These calculated values have been blurred a little, so none is exact

monoclinic O2Zr [P21/c], Zr-site Nb complexed with O-site N / approximate DFT-HSE06 / ε(-/2-) − Ev: 4.48 eV
ordered Hf0.5Zr0.5O2 [Pc], Hf-site Ga complexed with O-site F, compositionally ordered alloy / approximate DFT-HSE06 / Ec − ε(+/0): 5.08 eV